AuFr<sub>3</sub>I<sub>6</sub> (P2<sub>1</sub>/c); ML-r2SCAN+rVV10; rigidity modulus: 4.16 GPa
Cu<sub>6</sub>Rb<sub>3</sub>S<sub>4</sub>Se<sub>8</sub>Ta<sub>3</sub> (C222<sub>1</sub>); ML-r2SCAN+rVV10; m<sub>h</sub>*: 1.41 m_0